- Y$_{2}$Zn$_{6}$Ge$_{3}$ (0001) in P-62m, No. 189: an ML model of the study of adsorption in HSE06+D4 (starting from r2SCAN's structures) C adsorption energy (HSE06+D4) 3.0 eV
- Re(0001) on B-ended Ta2B(001) (CuAl2 structure): ML-r2SCAN+rVV10 (remark: this method failed a lab check) W$_{sep}$ 5.4 J/m^2
- Cs$_{4}$AsP$_{2}$N in Cmcm, No. 63: ML-r2SCAN+rVV10 CBM effective mass 0.8 m0
- InP0.6875Sb0.3125/In0.25Al0.75Sb on InAs(001): ML-HSE06 with spin–orbit coupling (remark: this method failed a lab check) barrier height for electrons going from the first layer to the second layer 1.0 eV
- YZr2Ir2AuAs4 in Cc: ML-r2SCAN estimated band gap 0.4 eV
- Cu(Hf) alloy at 900 K: ML-r2SCAN segregation free energy at grain boundaries (ΔF$_{seg}$) -0.8 eV
- HfIrSi in Cmcm, No. 63: ML-PBEsol E$_{form}$ -1.0 eV/atom
- Li2HgSiTe4 in I-42m, Sm on Hg's site: ML-HSE06 (remark: further charges may be stable; 4f levels left out) transition level ε(1+/0) measured from the VBM 1.5 eV